Surrogate-model predictions for possibly hypothetical materials.

## InS4Y6 (Cmcm, no. 63)
ML-r²SCAN results
ratio of bulk modulus to shear modulus: 1.89

## InPdScZn (F-43m, no. 216)
ML-r²SCAN results
ratio of bulk modulus to shear modulus: 3.38

## Ca2CoRuSi2 (P-4m2, no. 115)
ML-r²SCAN+rVV10 results
ratio of bulk modulus to shear modulus: 1.33

## Mg2Rh2Sn (I4/mmm, no. 139)
ML-r²SCAN results
ratio of bulk modulus to shear modulus: 2.31

## S3Tb2 (Fddd, no. 70)
ML-r²SCAN+rVV10 results
ratio of bulk modulus to shear modulus: 1.76

## Ba2MgAu3P4 (P-4m2)
ML-r²SCAN results
ratio of bulk modulus to shear modulus: 2.23

## Ga4HfMn8S3 (P-3m1, no. 164)
ML-r²SCAN results
ratio of bulk modulus to shear modulus: 1.38

## Ca2CuF2O2 (Cmmm, no. 65)
ML-r²SCAN results
ratio of bulk modulus to shear modulus: 2.16

## Sr2CaGa9RuO14 (I4/m)
ML-r²SCAN results
ratio of bulk modulus to shear modulus: 2.61

## MoPt3Sc2Si4 (P-4m2, no. 115)
ML-r²SCAN results
ratio of bulk modulus to shear modulus: 2.87

## La2PbS4 (I-42d, no. 122)
ML-r²SCAN+rVV10 results
ratio of bulk modulus to shear modulus: 2.13

## Mg3Rh4Zr (P4/mmm, no. 123)
ML-r²SCAN results
ratio of bulk modulus to shear modulus: 2.02

## PdPt2Sn4 (C2/m, no. 12)
ML-r²SCAN results
ratio of bulk modulus to shear modulus: 2.77

## La4Pd3RuTa4 (P-4m2)
ML-r²SCAN results
ratio of bulk modulus to shear modulus: 3.54

## HfInMgNi (I4/mmm, no. 139)
ML-r²SCAN results
ratio of bulk modulus to shear modulus: 1.94

## BeCrDy3Se7 (P6_3, no. 173)
ML-r²SCAN results
ratio of bulk modulus to shear modulus: 1.59